Estimates for ideal, clean interfaces

Within ML-estimated r2SCAN+rVV10, Fm$\bar{3}$m Co$_{2}$MnGa (110) deposited on Pm$\bar{3}$m NbRh$_{3}$ (110) is found to have a work of interfacial separation of 4.5 J/m2.
Within ML-estimated r2SCAN+rVV10, P6$_{3}$/mcm Ti$_{5}$Si$_{3}$ (10$\bar{1}$0) deposited on C2/c LiTa$_{3}$O$_{8}$ (110) (remark: this method failed a lab check: work of separation) is found to have a work of interfacial separation of 2.6 J/m2.
Within ML-estimated r2SCAN+rVV10, Im$\bar{3}$m Fe (100) deposited on I4/mmm XeF$_{2}$ (101) (remark: this method failed a lab check: work of separation) is found to have a work of interfacial separation of 3 J/m2.
Within ML-estimated r2SCAN+rVV10, Pbcn FeAl$_{3}$Si$_{2}$ (001) deposited on Fm$\bar{3}$m PbS (100) (remark: this method failed a lab check: work of separation) is found to have a work of interfacial separation of 1.4 J/m2.